Machine-learning estimates, not calculations

estimated HSE06 run on α-alumina (No. 167), Cu–vacancy defect pair (Cu_Al–Va_O) (remark: shallow levels aren't counted) finished: transition level above valence band (0/-1) = 4.57 eV
ML-HSE06 run on cubic yttrium oxide, Be–Ca defect pair (Be_Y–Ca_Y) (remark: shallow levels aren't counted) finished: transition level above valence band (0/-1) = 1.48 eV